## amorphous B60Ca32P8 oxide
ML-r2SCAN with HSE06's shift results
remark: a learned potential made the glass; this method failed a lab check
predicted Tauc gap: 7.00 eV

## amorphous Si60B30Sr10 oxide
ML-r2SCAN with HSE06's shift results
remark: a learned potential made the glass; this method failed a lab check
predicted Tauc gap: 7.19 eV

## amorphous HfAsSe (atomic ratio Hf:As:Se = 38:22:40)
ML-r2SCAN with HSE06's shift results
remark: a learned potential made the glass; this method failed a lab check
predicted Tauc gap: 2.20 eV

## amorphous GeSiTe (atomic ratio Ge:Si:Te = 18:28:54)
ML-r2SCAN with HSE06's shift results
remark: a learned potential made the glass; this method failed a lab check
predicted Tauc gap: 0.88 eV

## amorphous Si52Ge25La14Ta9 oxide
ML-r2SCAN with HSE06's shift results
remark: a learned potential made the glass; this method failed a lab check
predicted Tauc gap: 5.75 eV

## amorphous Cu68Nb32 oxide
ML-r2SCAN with HSE06's shift results
remark: a learned potential made the glass; this method failed a lab check
predicted Tauc gap: 3.66 eV

## amorphous Ga–Ti–La–O (14.2 at.% Ga, 12.7 at.% Ti, 10.5 at.% La and 62.5 at.% O)
ML-r2SCAN with HSE06's shift results
remark: a learned potential made the glass; this method failed a lab check
predicted Tauc gap: 4.51 eV

## amorphous Zr–Zn–Al–O (22.4 at.% Zr, 9.3 at.% Zn, 5.6 at.% Al and 62.6 at.% O)
ML-r2SCAN with HSE06's shift results
remark: a learned potential made the glass; this method failed a lab check
predicted Tauc gap: 5.10 eV

## amorphous As25Ge30Se45
ML-r2SCAN with HSE06's shift results
remark: a learned potential made the glass; this method failed a lab check
predicted Tauc gap: 1.14 eV

## amorphous W57Sr25Bi18 oxynitride with 77% N
ML-r2SCAN with HSE06's shift results
remark: a learned potential made the glass; this method failed a lab check
predicted Tauc gap: 2.81 eV

## amorphous GeAsTeSe (atomic ratio Ge:As:Te:Se = 24:5:33:38)
ML-r2SCAN with HSE06's shift results
remark: a learned potential made the glass; this method failed a lab check
predicted Tauc gap: 1.00 eV

## amorphous S54La33Al13 oxynitride with 31% N
ML-r2SCAN with HSE06's shift results
remark: a learned potential made the glass; this method failed a lab check
predicted Tauc gap: 4.46 eV

## amorphous Co41Hf26Si23Ga10 oxide
ML-r2SCAN with HSE06's shift results
remark: a learned potential made the glass; this method failed a lab check
predicted Tauc gap: 4.40 eV

## amorphous Si69Ni31 oxide
ML-r2SCAN with HSE06's shift results
remark: a learned potential made the glass; this method failed a lab check
predicted Tauc gap: 5.20 eV

## amorphous GeAsSe (atomic ratio Ge:As:Se = 7:45:48)
ML-r2SCAN with HSE06's shift results
remark: a learned potential made the glass; this method failed a lab check
predicted Tauc gap: 1.43 eV

## amorphous Si–Zr–O–N (28.8 at.% Si, 5.9 at.% Zr, 56.8 at.% O and 8.5 at.% N)
ML-r2SCAN with HSE06's shift results
remark: a learned potential made the glass; this method failed a lab check
predicted Tauc gap: 4.89 eV